* BaCaMnF$_6$ (Imma): ML-r2SCAN+U distance to the next valence band of its spin 0.098 eV